crystal	space group	theory	lowest bare plasma energy over all polarisations [eV]
LaYRh4Si4	P4/mmm	ML-r²SCAN	3.49